Pb2TiO3 (P4mm), neutral O vacancy, O-rich by ML-r2SCAN+U => energy of formation 4.9 eV
Ca3Pd2 (I4/mmm), neutral Pd vacancy, Pd-rich by ML-r²SCAN => energy of formation 1.4 eV
Mn$_2$GeO$_5$ (Cmc2$_1$), neutral Ge vacancy, germanium-rich environment by ML-r²SCAN => energy of formation 6.0 eV
Sr$_4$AsTe$_2$Br (I4/mmm), neutral Br vacancy, bromine-rich environment by ML-r2SCAN+rVV10 => energy of formation 4.5 eV
InZn$_2$Hf (P4/mmm), neutral In vacancy, indium-rich environment by ML-r²SCAN => energy of formation 2.2 eV
Au$_4$BaRb$_2$ (R$\bar{3}$m), neutral Rb vacancy, rubidium-rich environment by ML-r²SCAN => energy of formation 1.6 eV
PbCs$_2$Si (I$\bar{4}$2d), neutral Pb vacancy, lead-rich environment by ML-r2SCAN+rVV10 => energy of formation 1.6 eV
Mg4Sc6Sn3Se3S13 (Pmn21), neutral Se vacancy, Se-rich by ML-r2SCAN+rVV10 => energy of formation 3.4 eV
Sr$_2$Sc$_4$ZnSb (P$\bar{6}$m2), neutral Sb vacancy, antimony-rich environment by ML-r²SCAN => energy of formation 3.9 eV
Ni$_2$SrP$_2$ (I4mm), neutral P vacancy, phosphorus-rich environment by ML-r²SCAN => energy of formation 2.2 eV
Ru$_4$Ti$_3$ScY$_8$O$_{24}$ (P$\bar{1}$), neutral O vacancy, oxygen-rich environment by ML-r²SCAN => energy of formation 4.9 eV
TiTe$_2$ (Fd$\bar{3}$m), neutral Ti vacancy, titanium-rich environment by ML-r²SCAN => energy of formation 3.7 eV
Ni$_3$Ge (Fm$\bar{3}$m), neutral Ge vacancy, germanium-rich environment by ML-r²SCAN => energy of formation 2.0 eV
AlMoMn$_2$ (Fm$\bar{3}$m), neutral Al vacancy, aluminum-rich environment by ML-r²SCAN => energy of formation 2.8 eV
AcRbP$_4$O$_{12}$ (C2/c), neutral O vacancy, oxygen-rich environment by ML-r²SCAN => energy of formation 4.0 eV
GeSb$_2$S$_4$ (R$\bar{3}$m), neutral S vacancy, sulfur-rich environment by ML-r2SCAN+rVV10 => energy of formation 1.4 eV